About these data: all values are estimated by a machine-learned model of the named method and are neither calculated nor measured. Some random noise has been added.

Surrogate r2SCAN | IrGe on SiGe(110) with Zn substituting for Si at the interface (remark: an idealized interface) | interface segregation energy | -1.24 eV
Using surrogate r2SCAN, we find that the segregation energy (energy change on moving the dopant from inside the semiconductor to its most stable interface site) for the ZrSi2 (C49)/Si(110) heterointerface hosting Mn at an interstitial site (remark: an idealized interface) is -1.9 eV.
The surrogate r2SCAN value of the segregation energy per atom (most stable interface position minus a position inside the semiconductor) for an extra Ta atom between lattice sites at an interface site in the Os/Si(111) stack (remark: an idealized interface) is -2.65 eV.
For a system consisting of the O_i defect at the interface that Ge(111) forms with ZrGe2 (C49) (remark: an idealized interface), the surrogate r2SCAN segregation energy per atom (most stable interface position minus a position inside the semiconductor) is -3.66 eV.
For reference, the surrogate r2SCAN interfacial dopant segregation energy for the Ru_i defect placed at the IrGe-on-Ge(110) interface (remark: an idealized interface) is -2.7 eV.
The entry for one Pd atom in an interstitial position at the interface between NiSi (MnP type) and Ge(110) (remark: an idealized interface) records the surrogate r2SCAN interface segregation energy (lowest-energy interface site minus semiconductor bulk site) as -2.0 eV.
Next is the Cr_i defect at the boundary between Si(111) and a film of ZrW2 (remark: an idealized interface), where surrogate r2SCAN puts the segregation energy (final minus initial energy as the dopant leaves the semiconductor interior for the best interface site) at -1.86 eV.
The entry for the P-on-Si substitution where Gd3Si5 meets Si(110) (remark: an idealized interface) records the surrogate r2SCAN dopant segregation energy (best interface site relative to the semiconductor interior, negative if the interface is preferred) as about -1.5 eV.
The surrogate r2SCAN data give the interface segregation energy (lowest-energy interface site minus semiconductor bulk site) for a substitutional Zn atom at the Mo (bcc)/Si(001) interface (remark: an idealized interface) as -2.4 eV.
If you need the interfacial dopant segregation energy for interstitial Pt at the interface of Er5Si3 on SiGe(001) (remark: an idealized interface), surrogate r2SCAN gives about -3.4 eV.
Based on surrogate r2SCAN, the bulk-to-interface segregation energy for the N_i defect at the interface of Ge(110) with an overlayer of NbSi2 (remark: an idealized interface) is estimated at -2.8 eV.
With surrogate r2SCAN, the bulk-to-interface transfer energy (dopant energy at the best interface site minus that in the semiconductor) for the Ge_Si substitutional defect at the junction of amorphous Ba0.8La0.2O1.1 and Si(001) (remark: an idealized interface; a learned potential made the glass) is -0.2 eV.
Surrogate r2SCAN puts the best-site segregation energy for the Sn_Ge substitutional defect at the plane of contact between VIr3 and Ge(001) (remark: an idealized interface) at -0.2 eV.
For Bi on the Si sublattice at the boundary between Si(111) and a film of NbAl3 (D022) (remark: an idealized interface), surrogate r2SCAN gives the segregation energy per atom (most stable interface position minus a position inside the semiconductor) as -1.4 eV.
